A fitted model's guesses for materials that may not exist (not first-principles results)

| Crystal | Space group | Case | Functional | Result |
|---|---|---|---|---|
| La$_2$HfIn$_3$Cu$_5$Pt | P1 | - | ML-DFT (r2SCAN) | ρλ along the most favorable axis 16 ×10⁻¹⁶ Ω m² |
| SrAg$_5$(10$\bar{1}$0) (P6/mmm) on top of ZnSe(100) (F$\bar{4}$3m) | - | - | ML-r2SCAN+rVV10 | shortest interatomic distance across the interface 2.6 angstrom |
| C$_3$H$_5$AuOS$_2$ | P2$_1$/c | - | ML-r2SCAN+rVV10 | Young's modulus E 17 GPa |
| In$_{0.25}$Ga$_{0.75}$As$_{0.3125}$Sb$_{0.6875}$/In$_{0.0625}$Al$_{0.9375}$Sb interface, strained to GaSb (110) | - | - | ML-HSE06 with spin–orbit coupling | estimated energy gap of In$_{0.0625}$Al$_{0.9375}$Sb 1.3 eV |
| C$_{17}$H$_{18}$N$_4$S | P$\bar{1}$ | at 300 K | ML-r2SCAN+rVV10 | lattice contribution to the thermal diffusivity 1.0 mm²/s |
| Er$_4$Rh$_7$Ge$_6$ | Im$\bar{3}$m | - | ML-DFT (r2SCAN) | spectral reflectance R(λ) at 450 nm 50 % |
| Fe$_2$MnPb | Fm$\bar{3}$m | - | ML-DFT (r2SCAN) | spectral reflectance R(λ) at 650 nm 55 % |
| La$_2$Ir$_2$Be | C2/c | - | ML-DFT (r2SCAN) | imaginary part of the interband dielectric function at 3 eV 17 |
| Pd$_2$Ni$_2$Zn$_3$ | Fmm2 | - | ML-DFT (r2SCAN) | worst-axis ρ$_{0λ}$ 14 ×10⁻¹⁶ Ω m² |
| Rb$_2$NaAlBi$_2$ | Ibam | - | ML-r2SCAN+rVV10 | hole effective mass along c 0.8 m0 |
| HfFeRhAl | F$\bar{4}$3m | - | ML-hybrid DFT (HSE06) | estimated spin-orbit-corrected direct band-gap energy 0.9 eV |
| Y3Ru3Zn | P21/m | - | ML-DFT (r2SCAN) | ρλ along the most favorable axis 17 ×10⁻¹⁶ Ω m² |
| Hf$_3$NbPt$_{12}$ | P4/mmm | - | ML-DFT (r2SCAN) | spectral reflectance R(λ) at 550 nm 57 % |
| Ba$_6$LiCu$_3$B$_2$ | Cc | - | ML-DFT (r2SCAN) | binding energy per atom relative to free atoms (SOC included) 3.2 eV atom⁻¹ |
| Ba2Pd4Si3As | P-4m2 | - | ML-DFT (r2SCAN) | absorption cross section per unit volume of a small sphere in water from 400 to 700 nm 31 μm²/μm³ |
| BaSrGaZn | Cm | - | ML-DFT (r2SCAN) | absorption cross section per unit volume of a small sphere in water from 400 to 700 nm 30 μm²/μm³ |
| PuPSe4 | P-1 | - | ML-r2SCAN+rVV10 | magnetization 0.31 T |
| BaS(100) (Fm$\bar{3}$m) on top of Pb$_2$O$_3$(10$\bar{1}$) (P2$_1$/c) | - | - | ML-r2SCAN+rVV10 | interface dipole potential step ΔV -0.9 eV |
| Zr2MnZnC | P4/mmm | - | ML-DFT (r2SCAN) | spectral reflectance R(λ) at 633 nm 49 % |
| CaCdS2O8 | P-1 | - | ML-DFT (r2SCAN) | electron effective mass along the c axis 0.5 m0 |
| Y$_6$Ti$_2$O$_2$N | Cmme | - | ML-DFT (r2SCAN) | average volume per atom 20 Å³ per atom |
| NiNb$_2$(As$_2$O$_7$)$_3$ | P2$_1$/c | - | ML-r2SCAN+U | energy separation to the next valence band of the same spin 0.00 eV |
| Sc$_3$Pd$_2$Sb$_4$ | C2/m | - | ML-DFT (r2SCAN) | Young's modulus E 75 GPa |
| Ta$_3$TeI$_7$ | P3m1 | - | ML-r2SCAN+rVV10 and r2SCAN | total integrated IR intensity 540 km/mol |